Rough figures, taken from calculations and perturbed at random

- cubic Sc2O3 (space group Ia-3), N on O's site next to interstitial H: approximate HSE06 pairing energy for N<sub>O</sub><sup>+2</sup> + H<sub>i</sub><sup>+1</sup> -> (N<sub>O</sub>-H<sub>i</sub>)<sup>+3</sup> (energy cost of separating the pair) 0.02 eV
- monoclinic zirconium(IV) oxide (space group #14), (Ge<sub>Zr</sub> + N<sub>O</sub>) complex: approximate HSE06 pairing energy for Ge<sub>Zr</sub><sup>0</sup> + N<sub>O</sub><sup>+4</sup> -> (Ge<sub>Zr</sub>-N<sub>O</sub>)<sup>+4</sup> (energy cost of separating the pair) 1.8 eV
- monoclinic HfO2 (space group P21/c), C on O's site next to Ta on Hf's site: approximate HSE06 pairing energy for neutral defects (energy cost of separating the pair) 2.86 eV
- diamond cubic Si (space group Fd-3m), Au on Si's site next to interstitial H: approximate HSE06 pairing energy for E<sub>F</sub> = E<sub>v</sub> + E<sub>g</sub>/2 (energy cost of separating the pair) 0.67 eV
- sapphire (aluminum(III) oxide), (Hf<sub>Al</sub> + Hf<sub>Al</sub>) complex: approximate HSE06 pairing energy for Hf<sub>Al</sub><sup>0</sup> + Hf<sub>Al</sub><sup>+1</sup> -> (Hf<sub>Al</sub>-Hf<sub>Al</sub>)<sup>+1</sup> (energy cost of separating the pair) 0.63 eV
- wurtzite gallium mononitride (space group #186), (Mg<sub>Ga</sub> + Mg<sub>Ga</sub>) complex: approximate HSE06 pairing energy for n-type limit, E<sub>F</sub> = E<sub>c</sub> (energy cost of separating the pair) -0.51 eV
- rutile tin(IV) oxide (space group #136), (F<sub>O</sub> + N<sub>O</sub>) complex: approximate HSE06 pairing energy for F<sub>O</sub><sup>+1</sup> + N<sub>O</sub><sup>-1</sup> -> (F<sub>O</sub>-N<sub>O</sub>)<sup>0</sup> (energy cost of separating the pair) 0.78 eV
- beta-carborundum, (B<sub>C</sub> + N<sub>C</sub>) complex: approximate HSE06 pairing energy for B<sub>C</sub><sup>-1</sup> + N<sub>C</sub><sup>+1</sup> -> (B<sub>C</sub>-N<sub>C</sub>)<sup>0</sup> (energy cost of separating the pair) 0.21 eV
- zinc-blende GaAs (space group F-43m), O on As's site next to Si on As's site: approximate HSE06 (remark: the host may rearrange around O_As–Si_As(-2); the host may rearrange around O_As(-1)) pairing energy for n-type limit, E<sub>F</sub> = E<sub>c</sub> (energy cost of separating the pair) 0.07 eV
- α-quartz silicon(IV) oxide, (C<sub>O</sub> + Hf<sub>Si</sub>) complex: approximate HSE06 (remark: C_O–Hf_Si(-2) has rearranged away from the named sites) pairing energy for n-type limit, E<sub>F</sub> = E<sub>c</sub> (energy cost of separating the pair) 1.01 eV
- anatase titanium(IV) oxide, (Al<sub>Ti</sub> + Y<sub>Ti</sub>) complex: approximate HSE06 (remark: the host may rearrange around Y_Ti(+1)) pairing energy for Al<sub>Ti</sub><sup>-1</sup> + Y<sub>Ti</sub><sup>+1</sup> -> (Al<sub>Ti</sub>-Y<sub>Ti</sub>)<sup>0</sup> (energy cost of separating the pair) 0.75 eV
- cubic zinc monoselenide, (Cl<sub>Se</sub> + Va<sub>Zn</sub>) complex: approximate HSE06 pairing energy for Cl<sub>Se</sub><sup>+1</sup> + Va<sub>Zn</sub><sup>-2</sup> -> (Cl<sub>Se</sub>-Va<sub>Zn</sub>)<sup>-1</sup> (energy cost of separating the pair) 1.21 eV
- wurtzite ZnO (space group P63mc), Na on Zn's site next to a vacancy of O: approximate HSE06 (remark: a level of Na_Zn may be missing) pairing energy for p-type limit, E<sub>F</sub> = E<sub>v</sub> (energy cost of separating the pair) 0.82 eV
- hexagonal boron nitride, (N<sub>B</sub> + N<sub>B</sub>) complex: approximate HSE06 pairing energy for neutral defects (energy cost of separating the pair) 0.1 eV
- ordered Hf<sub>0.5</sub>Zr<sub>0.5</sub>O<sub>2</sub> (space group #7), (Si<sub>Hf</sub> + W<sub>Hf</sub>) complex, long-range-ordered alloy: approximate HSE06 pairing energy for Si<sub>Hf</sub><sup>0</sup> + W<sub>Hf</sub><sup>0</sup> -> (Si<sub>Hf</sub>-W<sub>Hf</sub>)<sup>0</sup> (energy cost of separating the pair) 0.16 eV
- ZB indium monophosphide, (P<sub>In</sub> + Se<sub>P</sub>) complex: approximate HSE06 pairing energy for P<sub>In</sub><sup>+1</sup> + Se<sub>P</sub><sup>+1</sup> -> (P<sub>In</sub>-Se<sub>P</sub>)<sup>+2</sup> (energy cost of separating the pair) 0.43 eV
- tetragonal tin(II) oxide, (Y<sub>Sn</sub> + Va<sub>Sn</sub>) complex: approximate HSE06 pairing energy for neutral defects (energy cost of separating the pair) 1.57 eV
- InGaZnO4 (space group P2/m), W on In's site next to a vacancy of Ga, an ordered alloy: approximate HSE06 (remark: W_In–v_Ga(0) can rearrange into a lower defect; W_In–v_Ga can rearrange into a lower defect; the host may rearrange around v_Ga(0); v_Ga can rearrange into a lower defect) pairing energy for neutral defects (energy cost of separating the pair) 5.94 eV
- bixbyite diindium trioxide (space group #206), (Si<sub>In</sub> + O<sub>i</sub>) complex: approximate HSE06 pairing energy for Si<sub>In</sub><sup>+1</sup> + O<sub>i</sub><sup>+2</sup> -> (Si<sub>In</sub>-O<sub>i</sub>)<sup>+3</sup> (energy cost of separating the pair) 0.65 eV
- wurtzite beryllium monoxide (space group #186), (F<sub>O</sub> + Li<sub>Be</sub>) complex: approximate HSE06 pairing energy for F<sub>O</sub><sup>+1</sup> + Li<sub>Be</sub><sup>0</sup> -> (F<sub>O</sub>-Li<sub>Be</sub>)<sup>+1</sup> (energy cost of separating the pair) 0.26 eV
- HfSiO4 (space group I41/amd), Al on Si's site next to Si on Hf's site: approximate HSE06 (remark: Al_Si–Si_Hf can rearrange into a lower defect) pairing energy for n-type limit, E<sub>F</sub> = E<sub>c</sub> (energy cost of separating the pair) -0.36 eV
- fluorite calcium difluoride, (H<sub>i</sub> + H<sub>i</sub>) complex: approximate HSE06 pairing energy for neutral defects (energy cost of separating the pair) 4.3 eV
- diamond-cubic Ge (space group Fd-3m), As on Ge's site next to As on Ge's site: approximate HSE06 pairing energy for As<sub>Ge</sub><sup>+1</sup> + As<sub>Ge</sub><sup>+1</sup> + 2 e⁻ -> (As<sub>Ge</sub>-As<sub>Ge</sub>)<sup>0</sup> (energy cost of separating the pair) -0.25 eV
- β-gallium sesquioxide, (Fe<sub>Ga</sub> + S<sub>O</sub>) complex: approximate HSE06 (remark: Fe_Ga–S_O(+4) may not be converged; S_O(+4) may not be converged; the host may rearrange around S_O(+4)) pairing energy for Fe<sub>Ga</sub><sup>0</sup> + S<sub>O</sub><sup>+4</sup> -> (Fe<sub>Ga</sub>-S<sub>O</sub>)<sup>+4</sup> (energy cost of separating the pair) -0.3 eV
- 2H-moly disulfide, (F<sub>S</sub> + F<sub>S</sub>) complex: approximate HSE06 pairing energy for F<sub>S</sub><sup>-1</sup> + F<sub>S</sub><sup>0</sup> -> (F<sub>S</sub>-F<sub>S</sub>)<sup>-1</sup> (energy cost of separating the pair) 0.25 eV
- C (space group Fd-3m), B on C's site next to S on C's site: approximate HSE06 pairing energy for B<sub>C</sub><sup>-1</sup> + S<sub>C</sub><sup>+2</sup> -> (B<sub>C</sub>-S<sub>C</sub>)<sup>+1</sup> (energy cost of separating the pair) 3.27 eV
- CuAu-I ordered InGaAs2 (space group P-4m2), S on As's site next to a vacancy of Ga, an ordered alloy: approximate HSE06 (remark: v_Ga can rearrange into a lower defect) pairing energy for S<sub>As</sub><sup>+1</sup> + Va<sub>Ga</sub><sup>-2</sup> -> (S<sub>As</sub>-Va<sub>Ga</sub>)<sup>-1</sup> (energy cost of separating the pair) 1.73 eV
- rutile germanium(IV) oxide, (Sb<sub>Ge</sub> + Va<sub>O</sub>) complex: approximate HSE06 pairing energy for E<sub>F</sub> = E<sub>v</sub> + E<sub>g</sub>/2 (energy cost of separating the pair) -0.28 eV
- antiferrodistortive strontium titanium trioxide, (Va<sub>Sr</sub> + H<sub>i</sub>) complex: approximate HSE06 (remark: sensitive to the host's soft mode; the perfect host can distort, which the reference lacks; the host may rearrange around v_Sr(0)) pairing energy for neutral defects (energy cost of separating the pair) 3.72 eV
- zincblende Si<sub>0.5</sub>Ge<sub>0.5</sub> (space group #216), (B<sub>Si</sub> + Va<sub>Ge</sub>) complex, long-range-ordered alloy: approximate HSE06 (remark: B_Si–v_Ge(-2) can rearrange into a lower defect; B_Si(-1) can rearrange into a lower defect; v_Ge(-1) can rearrange into a lower defect) pairing energy for B<sub>Si</sub><sup>-1</sup> + Va<sub>Ge</sub><sup>-1</sup> -> (B<sub>Si</sub>-Va<sub>Ge</sub>)<sup>-2</sup> (energy cost of separating the pair) -0.4 eV
- w-aluminium nitride, (Ti<sub>Al</sub> + Y<sub>Al</sub>) complex: approximate HSE06 pairing energy for Ti<sub>Al</sub><sup>0</sup> + Y<sub>Al</sub><sup>0</sup> -> (Ti<sub>Al</sub>-Y<sub>Al</sub>)<sup>0</sup> (energy cost of separating the pair) -0.24 eV